# Neural-network predictions for materials that may not exist (not calculations)

[ML-r²SCAN+rVV10] TeO₃ (0001)/Ca₄As₂O (101) interface (remark: this method failed a lab check): interfacial work of separation = 3.52 J/m²
[ML-DFT (r2SCAN)] orthorhombic HgSiS₃ (space group Pnma): ε(0) = 12.0
[ML-DFT (r2SCAN)] Zr₃In on In₂AsP (001): interface energy per unit area = -0.74 J/m²
[ML-DFT (r2SCAN)] tetragonal Ca₄MnS₅ (space group I4̄) (remark: without LO-TO splitting): highest phonon wavenumber at q = 0 (without LO–TO splitting) = 292 cm^-1
[ML-r²SCAN+U] NiMn2O8 (space group P-3): valence-band hole effective mass = 4.4 m₀
[ML-DFT (r2SCAN)] V4Ag23 (space group P63/mmc), neutral V vacancy, V-rich: formation enthalpy = 0.76 eV
[ML-r²SCAN+rVV10] NaTaO₃ (120)–Re (0001) interface (remark: this method failed a lab check): interfacial work of separation = 1.21 J/m²
[ML-r²SCAN+rVV10] orthorhombic Ca₃O₄ (space group Pbam): G-modulus = 58 GPa
[ML-HSE06 with spin-orbit coupling where it matters, over all directions] TeGeO5 (space group C2/c): electron effective mass m* = 0.41 m₀
[an ML model of the study of a defect (r²SCAN+rVV10, against HSE06's band edges)] spinel Er₂MgSe₄, H interstitial defect (remark: further charges may be stable): formation energy of the defect with the Fermi level at mid-gap, under growth conditions that favour it = 1.62 eV
[ML-r²SCAN+U] orthorhombic AgVPdO₄ (space group Imma): predicted E_gap = 0.75 eV
[ML-r²SCAN+rVV10 with HSE06 band edges] Pt₂B (0001)/rhombohedral InSe (0001) (remark: this method failed a lab check): electron injection barrier = 0.09 eV
[ML-DFT-PBEsol] Np3Ta2B5 (space group P4/mnc), (001) surface: workfunction = 3.03 eV
[ML-DFT (r2SCAN)] a-(Al₂O₃)₀.₄₄₄(SiO₂)₀.₃₈₇(K₂O)₀.₁₆₉ (remark: a learned potential made the glass): total dielectric constant (electronic + ionic) = 6.53
[ML-hybrid DFT (HSE06)] hexagonal Nd₅Sc₁₅Sb₄P₁₆ (space group P6₃) (remark: 4f levels left out): predicted E_gap = 0.00 eV
[ML-r²SCAN+rVV10] YLaOTe2 (space group P4/nmm): electron effective mass m* = 0.36 m₀
[ML-DFT (r2SCAN)] (213̄0)-oriented hexagonal Ca₂InGa₃Ni₃Au surface (space group P6̄m2): surface energy = 1.11 J/m²
[ML-DD-RSH-CAM] HgO (space group Fm-3m), Li on Hg's site (remark: further charges may be stable): (−/0) CTL above the VBM = 0.38 eV
[ML-DFT (r2SCAN)] hexagonal Gd₃Ni₇B₂ (space group P6₃/mmc): G-modulus = 69 GPa
[ML-DFT (r2SCAN)] Ti3NbV13Co5 (space group Pca21): electron-phonon resistivity at 300 K = 84 uOhm cm
[ML-r²SCAN+rVV10] hexagonal La₆MgTe₂ (space group P6̄2m): G-modulus = 21.7 GPa
[ML-r²SCAN+rVV10] Fm-3m Al(111) on Pm-3m Ti3AlN(100) (remark: this method failed a lab check): interfacial work of separation = 2.79 J/m²
[ML-DFT (r2SCAN)] monoclinic Ti₄Rh₃Pd (space group Cm): ΔE_f = -0.71 eV/atom
[ML-DFT (r2SCAN)] (111)-oriented orthorhombic FeZn₂ surface (space group Cmcm): workfunction = 4.36 eV
[ML-r²SCAN+U] monoclinic Mg₃₅Mn₄SnO₄₀ (space group Cm): ΔE_f = -2.85 eV/atom
[ML-hybrid DFT (HSE06)] orthorhombic BaLaPtS₃ (space group Cmcm): predicted E_gap = 0.00 eV
[ML-DFT (r2SCAN)] C7H7MgNO6 (space group C2/c), (110) surface, from the bulk band edges: VBM depth below vacuum = 6.67 eV
[ML-r²SCAN and HSE06] HfSn2O6 (space group Pmmm): high-frequency dielectric constant ε_∞ = 3.96
[ML-DFT (r2SCAN)] a-In₆Ge₁₀Se₈₄ (remark: a learned potential made the glass): total dielectric constant (electronic + ionic) = 9.8
[ML-hybrid DFT (HSE06)] a-Sb₃₁Te₆₉ (remark: a learned potential made the glass): predicted E_g excluding tail states = 1.12 eV
[ML-DFT (r2SCAN)] (110)-oriented tetragonal VYF₄ surface (space group I4̄2m): VBM depth below vacuum = 2.96 eV
[ML-r²SCAN+rVV10] rhombohedral MgC₂P₂Cl₂ (space group R3̄m): G-modulus = 28.6 GPa